# Learned estimates of DFT results for possibly hypothetical materials

Crystal	Theory	Remark	Separation work [J m⁻²]
TiAsI bilayer	ML-r²SCAN+rVV10	this method failed a lab check	0.307
PbSb$_2$S$_4$ bilayer	ML-r²SCAN+rVV10	this method failed a lab check	0.290